HoInSnO6 (P42nm) | ML-r2SCAN | shear modulus 62 GPa